Properties predicted by machine learning for known or invented materials (not simulated directly).

[ML-r²SCAN+rVV10 with HSE06 band edges] AlAs (110) [F-43m]/NbRuSb (110) [F-43m] interface: valence offset (film less substrate) = -0.67 eV